Estimated by a model fitted to DFT

* α-quartz SiO2, one Fe atom in place of a host Si atom with a single Al atom replacing Si as its nearest neighbour: surrogate HSE06 binding energy of the pair in charge state -1 0.28 eV
* diamond-cubic Ge (Fd-3m), Sn on Ge's site next to interstitial vanadium (V, which isn't a vacancy): ML-predicted DFT-HSE06 Eb (EF at the CBM, positive = bound) 0.08 eV
* zinc-blende GaAs, La on Ga's site next to Y on Ga's site: ML-HSE06 binding energy evaluated at mid-gap -0.06 eV
* α-SnO, complex of Mo on the Sn site and a N_O substitution: ML-estimated HSE06 binding energy with pair and constituents neutral 1.12 eV
* monoclinic HfO2, Sr_Hf substitution next to a tellurium atom occupying an oxygen site: ML-HSE06 binding energy in the neutral charge state 3.52 eV
* zinc-blende ZnTe, C on the Te site next to Fe in place of one Zn atom: ML-HSE06 binding energy of the neutral pair 0.59 eV
* zinc-blende GaSb, Zn at a site normally held by Ga in the first coordination shell of Cd occupying one Ga site: surrogate HSE06 equilibrium binding energy at mid-gap -0.26 eV
* zinc-blende AlAs, O on As's site next to a vacancy of As: surrogate HSE06 complex binding energy with E_F at the valence band's top -0.33 eV
* 4H-SiC, vacancy left by a missing C atom with F substituting for Si as its nearest neighbour: surrogate HSE06 binding energy (positive if they attract) (F_Si(+1) + v_C(+2) → F_Si–v_C(+3)) 1.44 eV
* zincblende Si0.5Ge0.5, Sn substituting for Ge paired with vanadium substituting for Si, chemically ordered alloy: estimated HSE06 hybrid DFT pair binding energy (neutral defects, isolated defects minus complex) 0.22 eV
* cubic In2O3, S_O substitutional defect and a single Ta atom replacing In side by side: ML-estimated HSE06 binding energy when E_F lies at the host's own trapped hole's level -2.82 eV
* zinc-blende BAs, P on As's site next to Ta on B's site: estimated HSE06 binding energy evaluated at mid-gap 0.33 eV
* β-Ga2O3, Ag on Ga's site next to Mo on Ga's site: surrogate HSE06 binding energy associated with Ag_Ga(-2) + Mo_Ga(+1) → Ag_Ga–Mo_Ga(-1) 0.97 eV
* hexagonal La2O3, single W atom replacing La directly beside one N atom in place of a host O atom: surrogate HSE06 E_B (neutral) 2.92 eV
* cuprite Cu2O, complex of substitutional Al on the Cu sublattice and a Sn_Cu substitution: ML-HSE06 binding energy evaluated at the conduction band's bottom 0.2 eV
* bixbyite Sc2O3, Mn_i interstitial beside zirconium substituting for scandium: ML-estimated HSE06 pair binding energy at total charge 0 0.71 eV
* α-Al2O3, 1NN complex of substitutional Sn on the Al site with a single P atom replacing Al: surrogate HSE06 association energy for P_Al(0) + Sn_Al(-1) → P_Al–Sn_Al(-1) 1.33 eV
* sphalerite (ZnS), complex of an iron atom occupying a zinc site and a nickel atom at an interstitial site: surrogate HSE06 binding energy (positive if they attract) (Fermi level at mid-gap) 0.35 eV
* MgO (Fm-3m), S occupying one O site immediately neighbouring Na at a site normally held by Mg: ML-estimated HSE06 binding energy associated with Na_Mg(0) + S_O(+4) + h⁺ → Na_Mg–S_O(+5) 2.24 eV
* HfZrO4 (Pc), nearest-neighbor pair of silicon at a hafnium site and sulfur at an oxygen site, an ordered alloy: ML-estimated HSE06 binding energy (positive if they attract) (Fermi level at the conduction band's bottom) 0.38 eV
* zinc-blende BN, C on B's site next to Mg on B's site: surrogate HSE06 binding energy (positive if they attract) (C_B(+1) + Mg_B(0) → C_B–Mg_B(+1)) 0.67 eV
* silicon, H_i interstitial next to a manganese interstitial: surrogate HSE06 binding energy evaluated at the conduction band's bottom 1.72 eV
* wurtzite ZnO, first-neighbour pair formed by the K interstitial and Mg on the Zn sublattice: ML-predicted HSE06 binding energy (positive if they attract) (Mg_Zn(0) + K_i(+1) → Mg_Zn–K_i(+1)) 0.05 eV
* zircon (ZrSiO4), F_O-Mg_Zr complex: surrogate HSE06 binding energy of the complex formed via F_O(-1) + Mg_Zr(-2) → F_O–Mg_Zr(-3) -0.42 eV
* wurtzite GaN, Sn replacing a Ga atom paired with a Na_i interstitial: surrogate HSE06 binding energy for Sn_Ga(+1) + Na_i(+1) + 2 e⁻ → Sn_Ga–Na_i(0) -0.21 eV
* α-CaF2, 1NN complex of substitutional C on the Ca site with substitutional Ga on the Ca site: estimated HSE06 binding energy (positive if they attract) (C_Ca(+3) + Ga_Ca(+1) → C_Ca–Ga_Ca(+4)) -0.27 eV
* sinoite (Si2N2O), Cl_N-Se_O pair: estimated HSE06 binding energy of the neutral pair 0.54 eV
* diamond, Au atom occupying a C site next to Li in place of one C atom: ML-estimated HSE06 binding energy of the complex formed via Au_C(0) + Li_C(0) → Au_C–Li_C(0) 6.93 eV
* m-ZrO2, single Ba atom replacing Zr with Sr on the Zr sublattice as its nearest neighbour: surrogate HSE06 neutral binding energy 1.54 eV
* crystalline InGaZnO4, with Ga and Zn ordered in rows, Si on Ga's site next to a vacancy of In: surrogate HSE06 reaction energy gain for Si_Ga(+1) + v_In(-3) → Si_Ga–v_In(-2) 1.06 eV
* ZB InP, phosphorus-site oxygen adjacent to interstitial vanadium: ML-DFT-HSE06 pair binding energy (positive means attraction) for n-type limit, EF = Ec 1.04 eV
* zinc-blende ZnSe, complex of a Co atom at an interstitial site and an extra, interstitial N atom: surrogate HSE06 Fermi-level-dependent binding energy at the valence band's top -0.02 eV